Neural-network predictions for real and hypothetical materials:

ML-HSE06+SOC run on In0.3125Al0.4375Ga0.25N/GaN on AlN(0001) finished: estimated E_g(In0.3125Al0.4375Ga0.25N) = 2.6 eV
ML-HSE06+SOC run on junction between In0.3125Ga0.6875As and In0.3125Al0.6875As (substrate: Ge(110)) finished: estimated E_g(In0.3125Ga0.6875As) = 0.9 eV